Estimated by a model fitted to DFT

wurtzite GaN [P63mc], P on Ga's site next to Ti on Ga's site; estimated HSE06; binding energy (positive if they attract) (P_Ga(0) + Ti_Ga(0) → P_Ga–Ti_Ga(0)): 0.56 eV